Estimated by a model fitted to DFT

Ba<sub>3</sub>GeO(010)/MgTe(11-20) junction by ML-estimated r2SCAN+rVV10 → interface separation energy 0.87 J/m2
YbHg(111)/RuAl<sub>2</sub>(111) junction by ML-estimated r2SCAN+rVV10 (remark: this method failed a lab check: work of separation) → interface separation energy 2.1 J/m2
ZnSiAs<sub>2</sub>(101)/cubic CdS(100) junction by ML-estimated r2SCAN+rVV10 → interface separation energy 0.8 J/m2
Pnma Nb2C(100) on Cmcm CaTi2O4(010) by ML-estimated r2SCAN+rVV10 → interface separation energy 2.83 J/m2
BaPd(010)/RbHgF<sub>3</sub>(110) junction by ML-estimated r2SCAN+rVV10 (remark: this method failed a lab check: work of separation) → interface separation energy 2.9 J/m2
Al(001) in contact with LaAlO<sub>3</sub>(10−14) by ML-estimated r2SCAN+rVV10 (remark: this method failed a lab check: a work of adhesion's change between two substrates) → work of interfacial separation per unit area 1.27 J/m2
P63/mmc K3P(10-10) on P3221 SiO2(10-10) by ML-estimated r2SCAN+rVV10 → interface separation energy 1.72 J/m2
RhTe(10-10)/Pt(110) junction by ML-estimated r2SCAN+rVV10 → interface separation energy 2.51 J/m2